Rough figures, taken from calculations and perturbed at random

With approximate HSE06, we obtain for Hf on Si's site next to interstitial Li in α-quartz SiO2 (remark: the host may rearrange around Hf_Si–Li_i(-1); the host may rearrange around Li_i(-1)) a defect-pair binding energy for Hf_Si(0) + Li_i(-1) → Hf_Si–Li_i(-1) of 1.31 eV.